Estimated by a model fitted to DFT

Calculations on hexagonal AuSn(10-11)/tetragonal Hf2Ge(101) with ML-r2SCAN+rVV10 yield a separation work of 2.7 J/m2.

Calculations on cubic Na(110)/orthorhombic Ag2BaSnS4(010) with ML-r2SCAN+rVV10 (remark: this method failed a lab check: work of separation) yield a separation work of 1.1 J/m2.

With ML-r2SCAN+rVV10, we obtain for hexagonal Ti3AlC2(0001)/tetragonal Hf2Si(101) a separation work of 3.7 J/m2.

With ML-r2SCAN+rVV10, we obtain for cubic PdAs2(110)/tetragonal CuGaTe2(110) (remark: this method failed a lab check: work of separation) a separation work of 1.1 J/m2.

Calculations on Fm-3m NaCl(100) on P-3m1 Sm2O2Se(01-11) with ML-r2SCAN+rVV10 yield a separation work of 0.4 J/m2.

Calculations on P-6m2 TaN(10-11) on I4/mmm Pt2Si(101) with ML-r2SCAN+rVV10 yield a separation work of 3.7 J/m2.

Calculations on Cmcm NbB(001) on C2/m Ti8Se3(001) with ML-r2SCAN+rVV10 yield a separation work of 3.9 J/m2.

With ML-r2SCAN+rVV10, we obtain for cubic ErAs(100)/tetragonal ZrS(001) a separation work of 0.8 J/m2.

Calculations on trigonal InSiTe3(0001)/rhombohedral KYS2(0001) with ML-r2SCAN+rVV10 yield a separation work of 0.3 J/m2.

With ML-r2SCAN+rVV10, we obtain for orthorhombic La2TiO5(001)/tetragonal BaTiO3(110) a separation work of 1.6 J/m2.

With ML-r2SCAN+rVV10, we obtain for Pm-3m YbHg(110) on P-3m1 SrMg2As2(0001) (remark: this method failed a lab check: work of separation) a separation work of 1.3 J/m2.

Calculations on trigonal HfTe2(0001)/orthorhombic Nb2C(100) with ML-r2SCAN+rVV10 yield a separation work of 1.7 J/m2.

With ML-r2SCAN+rVV10, we obtain for orthorhombic Sr2PdO3(101)/rhombohedral NaInS2(10-11) a separation work of 1.3 J/m2.

With ML-r2SCAN+rVV10, we obtain for Pnma SrNbO3(100) on Fd-3m Mg2GeO4(110) (remark: this method failed a lab check: work of separation) a separation work of 3.1 J/m2.

With ML-r2SCAN+rVV10, we obtain for the W2B(101) (CuAl2 type)–RuAl(110) interface (remark: this method has passed no lab check, and failed one on pairs that react) an ideal work of separation (W_sep) of 4.8 J/m2.

With ML-r2SCAN+rVV10, we obtain for Fm-3m Pb(100) on Immm LiC(101) (remark: this method failed a lab check: work of separation) a separation work of 0.4 J/m2.